Estimated by a model fitted to DFT

* orthorhombic Ta5B6(010) deposited on orthorhombic BaZnOS(110): surrogate r2SCAN+rVV10 (remark: this method failed a lab check: work of separation) separation work 2.3 J m-2